Properties predicted by machine learning.

| Compound | Symmetry | Method | Visible transmittance T_vis at a film thickness of 10 nm [%] |
|---|---|---|---|
| Sc2Ti4CN | P-3m1, #164 | ML-r²SCAN | 33.6 |
| Ti6Ag2HgGeTe11O2 | P-62m, #189 | ML-r2SCAN+rVV10 | 32.3 |
| ordered Hf0.5Zr1.5Cu | P4mm, #99 | ML-r²SCAN | 19.1 |
| YMg2Nb4Al | R-3m | ML-r²SCAN | 19.5 |
| CaZr5Mn4 | P4/mmm | ML-r²SCAN | 27.2 |
| LaZn2Cu6Ir4 | P4/mmm, #123 | ML-r²SCAN | 20.9 |
| Ti9Nb17P27 | P-3m1, #164 | ML-r²SCAN | 25.0 |
| Sr2ZrSb4Sn3 | P-4m2, #115 | ML-r²SCAN | 23.9 |
| TiB2W | Fm-3m | ML-r²SCAN | 23.4 |
| La3PdAl3Sn2 | P4/mmm, #123 | ML-r²SCAN | 20.8 |
| V64ZnAl31C32 | P-6m2, #187 | ML-r²SCAN | 25.5 |
| Ca2CoAu3In4 | P-4m2, #115 | ML-r²SCAN | 29.9 |